Formula & Space group & Case & Method & Ionization potential [eV] \\
\hline
Ba2Sr3P3H & C2/m & (001) surface & ML-r2SCAN meta-GGA & 2.6 \\
(0001)-oriented AgCoS$_2$ surface & R$\bar{3}$m, No. 166 & - & ML-r2SCAN meta-GGA & 4.2 \\
(010)-oriented AuCsTe$_3$Th surface & Cmcm, No. 63 & - & ML-r²SCAN+rVV10 & 2.6 \\
EuMgI4 & P2/m & (100) surface & ML-r²SCAN+U+rVV10 & 4.5 \\